Within ML-r2SCAN+U and HSE06, Ag2MgF5 [C2/c] is found to have a static dielectric constant of 9.2.

CaAl2S4 [Fddd] was studied in ML-r2SCANh, where its static dielectric constant equals 9.2.

Within ML-r2SCAN meta-GGA, BaAl2Fe2SeS6 [Immm] is found to have a static dielectric constant of 12.9.

Within ML-r2SCAN+U and HSE06, Ba6Ca4Br3ClO8 [P-1] is found to have a static dielectric constant of 17.1.

Within ML-r2SCAN+U and HSE06, Ba2GdCu3O6 [Pmc21] is found to have a static dielectric constant of 14.0.

Within ML-r2SCAN and r2SCAN+rVV10, Ba4SbAsO [I4mm] is found to have a static dielectric constant of 26.9.

Within ML-r2SCAN and r2SCAN+rVV10, NdBr2Cl [Pm] is found to have a static dielectric constant of 9.0.

Within ML-r2SCANh, Li4Be3(PO4)3Br sodalite is found to have a static dielectric constant of 5.14.

Within ML-r2SCAN and r2SCAN+rVV10, RbMg2In2Cl7 [C2/m] is found to have a static dielectric constant of 16.7.

GdMgMnTiO6 [Pc] was studied in ML-r2SCAN+U and HSE06, where its static dielectric constant equals 25.8.

GeI2F2 [C2/c] was studied in ML-r2SCAN and r2SCAN+rVV10, where its static dielectric constant equals 5.13.

Within ML-r2SCAN and r2SCAN+rVV10, HgAuS [C2/m] is found to have a static dielectric constant of 11.2.

Within ML-r2SCANh, Nb2AlGaO6 [P21] is found to have a static dielectric constant of 17.9.

Li4Ga3Fe3Sb2O16 [P1] was studied in ML-r2SCAN+U, with HSE06's ε∞, where its static dielectric constant equals 13.2.

K2TaNbO6 [R3m] was studied in ML-r2SCAN meta-GGA, where its static dielectric constant equals 56.0.

Within ML-r2SCAN+U and HSE06, Sb2MoIrO8 [P1] is found to have a static dielectric constant of 24.0.

Within ML-r2SCAN meta-GGA, LuBSe2SO10 [P-1] is found to have a static dielectric constant of 6.9.

NiInAlO4 [I4mm] was studied in ML-HSE06 hybrid DFT, where its static dielectric constant equals 12.3.

RbVCl6 [C2/c] was studied in ML-r2SCAN+rVV10, where its static dielectric constant equals 13.9.

Within ML-r2SCAN+U and HSE06, NaCu3O2 [Ibam] is found to have a static dielectric constant of 7.3.

Within ML-r2SCAN meta-GGA, LaGaWO6 [P-31c] is found to have a static dielectric constant of 32.0.

Within ML-r2SCANh, BaTbSn3BrO8 [C2/m] is found to have a static dielectric constant of 11.2.

Within ML-r2SCAN meta-GGA, CsBaVO4 [Pnma] is found to have a static dielectric constant of 11.6.

Within ML-r2SCAN meta-GGA, BiLiTe2 [P-1] is found to have a static dielectric constant of 68.

Rb2YSb2IO10 [P21] was studied in ML-r2SCAN and HSE06, where its static dielectric constant equals 10.4.

double perovskite Ba2ErRuO6 was studied in ML-r2SCAN and HSE06, where its static dielectric constant equals 24.8.

YMgScBeO6 [I41md] was studied in ML-r2SCANh, where its static dielectric constant equals 15.9.

Within ML-r2SCAN meta-GGA, TiTeCl3F5 [Cm] is found to have a static dielectric constant of 10.9.

Within ML-r2SCAN+U and HSE06, CuCrF6 [R-3] is found to have a static dielectric constant of 8.4.

InPO4 [Ama2] was studied in ML-r2SCAN meta-GGA, where its static dielectric constant equals 8.0.

TiSi [F-43m] was studied in ML-HSE06+D3, where its static dielectric constant equals 24.0.

Te2S [R3m] was studied in ML-r2SCAN and r2SCAN+rVV10, where its static dielectric constant equals 97.